{"formula": "amorphous Fe91La9 oxide", "xc": "ML-DFT (r2SCAN)", "remark": "a learned potential made the glass", "static dielectric constant": 16.6}
{"formula": "amorphous Al–Si–O–N (23.8 at.% Al, 18.7 at.% Si, 26.5 at.% O and 31.1 at.% N)", "xc": "ML-DFT (r2SCAN)", "remark": "a learned potential made the glass", "static dielectric constant": 8.7}
{"formula": "amorphous Si30Se70", "xc": "ML-DFT (r2SCAN)", "remark": "a learned potential made the glass", "static dielectric constant": 5.75}
{"formula": "amorphous Al70Hf21Si9 oxynitride with 22% N", "xc": "ML-DFT (r2SCAN)", "remark": "a learned potential made the glass", "static dielectric constant": 11.2}
{"formula": "amorphous Zr56B25Ta19 oxide", "xc": "ML-DFT (r2SCAN)", "remark": "a learned potential made the glass", "static dielectric constant": 17.6}
{"formula": "amorphous Si58Y34Al8 oxynitride with 6% N", "xc": "ML-DFT (r2SCAN)", "remark": "a learned potential made the glass", "static dielectric constant": 9.0}
{"formula": "amorphous Pb–Ba–Hf–Bi–O (18.3 at.% Pb, 17.4 at.% Ba, 7.3 at.% Hf, 2.7 at.% Bi and 54.3 at.% O)", "xc": "ML-DFT (r2SCAN)", "remark": "a learned potential made the glass", "static dielectric constant": 16.3}
{"formula": "amorphous Cu72Hf28 oxide", "xc": "ML-DFT (r2SCAN)", "remark": "a learned potential made the glass", "static dielectric constant": 16.0}
{"formula": "amorphous LaSbSe (atomic ratio La:Sb:Se = 20:25:55)", "xc": "ML-DFT (r2SCAN)", "remark": "a learned potential made the glass", "static dielectric constant": 28.5}
{"formula": "amorphous Zn–Ta–Sn–Ga–O (36.61 at.% Zn, 5.8 at.% Ta, 1.79 at.% Sn, 0.45 at.% Ga and 55.36 at.% O)", "xc": "ML-DFT (r2SCAN)", "remark": "a learned potential made the glass", "static dielectric constant": 14.9}
{"formula": "amorphous Zr–Hf–Al–Si–O–N (22.8 at.% Zr, 8.9 at.% Hf, 3.9 at.% Al, 3.1 at.% Si, 33.8 at.% O and 27.6 at.% N)", "xc": "ML-DFT (r2SCAN)", "remark": "a learned potential made the glass", "static dielectric constant": 24.4}
{"formula": "amorphous B57Si22Fe21 oxide", "xc": "ML-DFT (r2SCAN)", "remark": "a learned potential made the glass", "static dielectric constant": 4.78}
{"formula": "amorphous Nb–Y–O (23.3 at.% Nb, 7.4 at.% Y and 69.3 at.% O)", "xc": "ML-DFT (r2SCAN)", "remark": "a learned potential made the glass", "static dielectric constant": 22.0}
{"formula": "amorphous GaH (atomic ratio Ga:H = 38:62, ρ = 2.048 g/cm³)", "xc": "ML-DFT (r2SCAN)", "remark": "a learned potential made the glass", "static dielectric constant": 12.1}
{"formula": "amorphous W–Ti–O (15.5 at.% W, 12.7 at.% Ti and 71.8 at.% O)", "xc": "ML-DFT (r2SCAN)", "remark": "a learned potential made the glass", "static dielectric constant": 16.1}
{"formula": "amorphous Nb–La–O (25.6 at.% Nb, 4.2 at.% La and 70.2 at.% O)", "xc": "ML-DFT (r2SCAN)", "remark": "a learned potential made the glass", "static dielectric constant": 23.7}
{"formula": "amorphous Bi–Y–O (38.4 at.% Bi, 1.6 at.% Y and 60 at.% O)", "xc": "ML-DFT (r2SCAN)", "remark": "a learned potential made the glass", "static dielectric constant": 24.8}
{"formula": "amorphous Ta–Y–Zn–O (21.7 at.% Ta, 7.6 at.% Y, 2.5 at.% Zn and 68.2 at.% O)", "xc": "ML-DFT (r2SCAN)", "remark": "a learned potential made the glass", "static dielectric constant": 18.8}
{"formula": "amorphous GeSbSe (atomic ratio Ge:Sb:Se = 29:34:37)", "xc": "ML-DFT (r2SCAN)", "remark": "a learned potential made the glass", "static dielectric constant": 27.3}
{"formula": "amorphous Zn32Se58Te10", "xc": "ML-DFT (r2SCAN)", "remark": "a learned potential made the glass", "static dielectric constant": 13.8}
{"formula": "amorphous Si–Ba–Sr–O (23.4 at.% Si, 11.1 at.% Ba, 3.8 at.% Sr and 61.7 at.% O)", "xc": "ML-DFT (r2SCAN)", "remark": "a learned potential made the glass", "static dielectric constant": 8.8}
{"formula": "amorphous Al75Sr13Li12 oxide", "xc": "ML-DFT (r2SCAN)", "remark": "a learned potential made the glass", "static dielectric constant": 8.8}
{"formula": "amorphous Si–Al–B–O (16.8 at.% Si, 13.9 at.% Al, 5.9 at.% B and 63.4 at.% O)", "xc": "ML-DFT (r2SCAN)", "remark": "a learned potential made the glass", "static dielectric constant": 4.95}
{"formula": "amorphous Si–Sr–B–O–N (29.2 at.% Si, 4.6 at.% Sr, 4.2 at.% B, 47.8 at.% O and 14.3 at.% N)", "xc": "ML-DFT (r2SCAN)", "remark": "a learned potential made the glass", "static dielectric constant": 5.98}
{"formula": "amorphous Al77Zr14Mg9 oxide", "xc": "ML-DFT (r2SCAN)", "remark": "a learned potential made the glass", "static dielectric constant": 10.6}
{"formula": "amorphous InGeSe (atomic ratio In:Ge:Se = 18:35:47)", "xc": "ML-DFT (r2SCAN)", "remark": "a learned potential made the glass", "static dielectric constant": 24.9}
{"formula": "amorphous Hf–Ba–O (31.3 at.% Hf, 3.1 at.% Ba and 65.6 at.% O)", "xc": "ML-DFT (r2SCAN)", "remark": "a learned potential made the glass", "static dielectric constant": 18.1}
{"formula": "amorphous Al–Sr–Mg–O (28.3 at.% Al, 7.7 at.% Sr, 6.9 at.% Mg and 57.1 at.% O)", "xc": "ML-DFT (r2SCAN)", "remark": "a learned potential made the glass", "static dielectric constant": 9.3}
{"formula": "amorphous Zn–Sn–Bi–In–O (18.11 at.% Zn, 16.9 at.% Sn, 4.43 at.% Bi, 0.8 at.% In and 59.76 at.% O)", "xc": "ML-DFT (r2SCAN)", "remark": "a learned potential made the glass", "static dielectric constant": 16.1}
{"formula": "amorphous Si48Co32P20 oxide", "xc": "ML-DFT (r2SCAN)", "remark": "a learned potential made the glass", "static dielectric constant": 5.57}
{"formula": "amorphous Al–Nb–Ge–O (23.9 at.% Al, 9.6 at.% Nb, 2.1 at.% Ge and 64.3 at.% O)", "xc": "ML-DFT (r2SCAN)", "remark": "a learned potential made the glass", "static dielectric constant": 12.1}
{"formula": "amorphous Nb42Ti36P22 oxide", "xc": "ML-DFT (r2SCAN)", "remark": "a learned potential made the glass", "static dielectric constant": 18.9}